compound  space group  theory  remark  estimated electronic band gap [eV]
hexagonal BiRb₂Te₂SeCl₁₈  P6₃/m  ML-DFT-HSE06  -  0.73
tetragonal ZnB₂Te₄  I4̄  ML-DD-r2SCANH with spin-orbit coupling  -  1.77
monoclinic TiCrSe₃  P2₁/m  ML-DFT-HSE06  -  0.32
monoclinic As₂VSe₄  C2/m  ML-DFT-HSE06  -  1.05
orthorhombic C₂H₆O₂  Cmc2₁  ML-DFT-HSE06  -  7.64
Ca2LuIrO6  P21/c  ML-DFT-HSE06  -  1.12
orthorhombic AlCdSbSe  Pca2₁  ML-DFT-HSE06  -  1.80
monoclinic Rb₄HCl₂F  P2/m  ML-DFT-HSE06  -  4.87
CuSiBiTeSe4  R3m  ML-DFT-HSE06  -  0.31
orthorhombic ZrCuFrS₃  Cmcm  ML-DFT-HSE06  -  1.44
MgAu6Cu  P4/mmm  ML-DFT-HSE06  -  0.00
monoclinic UTlO₃F  P2₁/m  ML-DFT-HSE06  -  3.46
Mg2CdZnTe4  P-42m  ML-DFT-HSE06  -  2.45
rhombohedral FeZn₄Te₅  R3m  ML-DFT-HSE06  -  2.03
ZnBSbO  Imm2  ML-DFT-HSE06  -  0.00
orthorhombic Al₅LiSb₅I  Pmn2₁  ML-HSEsol  -  1.74
CaTi2VN4  P2/c  ML-DFT-HSE06  -  0.48
rhombohedral Ga₆MgSiO₁₂  R3̄  ML-DFT-HSE06  -  5.11
trigonal TlGeO₃  P3̄1m  ML-evGW0  -  2.89
NbAg2  P63/mmc  ML-HSE06+D3  -  0.00
Sc2RhB6  Pbam  ML-DFT-HSE06  -  0.00
rhombohedral Mo₆NdS₈  R3̄  ML-DFT-HSE06  4f levels left out  0.00
rhombohedral SnZnS₃  R3c  ML-DD-RSH-CAM with spin-orbit coupling  -  1.78
orthorhombic NbCs₅S₄Br₂  Amm2  ML-DFT-HSE06  -  3.61